ordered Ta<sub>0.5</sub>Nb<sub>0.5</sub>Os<sub>4</sub> (Pm) by ML-DFT (r2SCAN) -> unscreened plasma frequency 5.28 eV